Estimated by a model fitted to DFT

| Formula | Method | Remark | Work of separation [J/m²] |
|---|---|---|---|
| TiSi(110) (Pnma) grown on GdAlO3(100) (Pnma) | surrogate r2SCAN+rVV10 | this method failed a lab check: work of separation | 1.71 |
| NiS(10-11) (R3m) grown on Nb5Si3(101) (I4/mcm) | surrogate r2SCAN+rVV10 | - | 3.19 |
| MoO2(100) (P42/mnm) grown on SrCaGe(001) (Pnma) | surrogate r2SCAN+rVV10 | this method failed a lab check: work of separation | 1.6 |
| Cmcm TaB(001) on I4/mcm Ta2Si(112) | surrogate r2SCAN+rVV10 | - | 4.99 |
| Be(0001) (P63/mmc) grown on SeO2(100) (P42/mbc) | surrogate r2SCAN+rVV10 | this method failed a lab check: work of separation | 1.44 |
| LuMg(100) (Pm-3m) grown on GeF2(100) (P212121) | surrogate r2SCAN+rVV10 | this method failed a lab check: work of separation | 3.81 |
| film of Ag(111) on NbB(010) (CrB structure) | surrogate r2SCAN+rVV10 | this method has passed no lab check, and failed one on pairs that react | 2.85 |
| Na(110) (Im-3m) grown on BaAgP(11-20) (P63/mmc) | surrogate r2SCAN+rVV10 | this method failed a lab check: work of separation | 0.73 |
| Fm-3m LaH2(110) on P63/m Nb3S4(10-10) | surrogate r2SCAN+rVV10 | - | 1.6 |
| TiAl(001) (P4/mmm) grown on TaSi2(10-10) (P6422) | surrogate r2SCAN+rVV10 | - | 4.37 |
| SrPd5(10-10) (P6/mmm) grown on Tl(10-11) (P63/mmc) | surrogate r2SCAN+rVV10 | - | 2.68 |
| NbGa3(101) (I4/mmm) grown on CdTe(110) (F-43m) | surrogate r2SCAN+rVV10 | this method failed a lab check: work of separation | 1.24 |
| V3Sn(100) (Pm-3n) grown on GdNbO4(110) (C2/c) | surrogate r2SCAN+rVV10 | this method failed a lab check: work of separation | 1.77 |
| LuS(100) (Fm-3m) grown on Bi2TeO5(100) (Aem2) | surrogate r2SCAN+rVV10 | this method failed a lab check: work of separation | 1.19 |
| Pm-3m ThRh3(111) on P63/mmc Ti(0001) | surrogate r2SCAN+rVV10 | - | 5.02 |
| film of La(001) on TiO2(101) (anatase structure) | surrogate r2SCAN+rVV10 | this method failed a lab check: a work of adhesion's change between two substrates | 2.08 |
| Pm-3m RuAl(111) on Im-3m Cr(100) | surrogate r2SCAN+rVV10 | - | 4.99 |
| TaAs(001) (I41md) grown on Cu(111) (Fm-3m) | surrogate r2SCAN+rVV10 | - | 4.08 |
| C(110) (Fd-3m) grown on SiO2(10-11) (P3221) | surrogate r2SCAN+rVV10 | - | 2.36 |
| P63/mcm Hf5Al3N(10-10) on P213 RuSi(110) | surrogate r2SCAN+rVV10 | this method failed a lab check: work of separation | 4.04 |
| P-62m TaN(11-20) on Pm-3m TmIn3(100) | surrogate r2SCAN+rVV10 | - | 2.16 |
| SrMg2N2(0001) (P-3m1) grown on MgS(100) (Fm-3m) | surrogate r2SCAN+rVV10 | - | 0.6 |
| BaNbO3(100) (Pm-3m) grown on Ta(111) (Im-3m) | surrogate r2SCAN+rVV10 | - | 3.18 |
| Ga2O3(0001) (R-3c) grown on InGaAs2(001) (P-4m2) [zincblende (100)] | surrogate r2SCAN+rVV10 | - | 1.16 |
| Ta2Si(112) (I4/mcm) grown on NbIr(101) (P4/mmm) | surrogate r2SCAN+rVV10 | - | 4.69 |
| ZrRh3(111) (Pm-3m) grown on VNi3(112) (I4/mmm) | surrogate r2SCAN+rVV10 | - | 4.85 |
| ScPt(111) (Pm-3m) grown on Ba2ZnAs2(110) (Ibam) | surrogate r2SCAN+rVV10 | this method failed a lab check: work of separation | 1.18 |
| NbAs(101) (I41md) grown on Y6WO12(11-20) (R-3) | surrogate r2SCAN+rVV10 | this method failed a lab check: work of separation | 1.3 |
| film of W(110) on TaSi2(11−21) (C40 structure) | surrogate r2SCAN+rVV10 | this method has passed no lab check, and failed one on pairs that react | 4.58 |
| BaAg5(0001) (P6/mmm) grown on GeSe(100) (Pnma) | surrogate r2SCAN+rVV10 | this method failed a lab check: work of separation | 0.91 |
| Pd4S(110) (P-421c) grown on MgI2(0001) (P-3m1) | surrogate r2SCAN+rVV10 | this method failed a lab check: work of separation | 0.64 |
| Fe4N(100) (Pm-3m) grown on ThCl4(001) (I41/amd) | surrogate r2SCAN+rVV10 | this method failed a lab check: work of separation | 0.94 |